Zn4CrSe5 (Cm); ML-r²SCAN+rVV10; Young's modulus (Y) 50 GPa
Pd₂AlP (P2₁/m, no. 11); ML-r2SCAN meta-GGA (remark: probably metallic, and in good metals electrons carry most of the heat); theoretical minimum κ_L 0.9 W/m·K
ZrRuRhSn (F-43m); ML-r2SCAN meta-GGA; RMS Fermi velocity 3.4 ×10⁵ m/s
OCl₂ (Pnma, no. 62); ML-HSE06+D3; estimated minimum direct energy gap 4.1 eV